Machine-learning estimates, not calculations

surrogate r2SCAN+rVV10 run on TiH2(101) with a Pd2Si(0001) overlayer finished: separation work = 2.16 J m-2
surrogate r2SCAN+rVV10 run on RbErO2(10-14) with a CaP(10-10) overlayer finished: separation work = 0.92 J m-2
surrogate r2SCAN+rVV10 run on F-43m GaSb(110) on P-4m2 CdZnTe2(001) [zincblende (100)] finished: separation work = 0.3 J m-2
surrogate r2SCAN+rVV10 run on Cu2WS4(001) with a Cu2CdSnS4(001) overlayer finished: separation work = 0.41 J m-2
surrogate r2SCAN+rVV10 run on Ta2N(11-2-1) with a Li(110) overlayer finished: separation work = 2.41 J m-2
surrogate r2SCAN+rVV10 run on CsF(100) with a HfMo2(100) overlayer (remark: this method failed a lab check: work of separation) finished: separation work = 0.81 J m-2
surrogate r2SCAN+rVV10 run on In(001) with a Co2B(211) overlayer finished: separation work = 2.33 J m-2
surrogate r2SCAN+rVV10 run on Si(110) with a ZrTe(10-10) overlayer (remark: this method failed a lab check: work of separation) finished: separation work = 0.89 J m-2